Properties predicted by machine learning for real and hypothetical materials.

Calculations on the Al₀.₈₁₂₅Ga₀.₁₈₇₅As₀.₄₃₇₅P₀.₅₆₂₅/In₀.₀₆₂₅Al₀.₉₃₇₅P interface (substrate: Al₀.₁₈₇₅Ga₀.₈₁₂₅P(110)) with ML-HSE06 + spin-orbit coupling (remark: this method failed a lab check) yield a valence band discontinuity ΔE_v (positive if higher in the first layer) of 0.4 eV.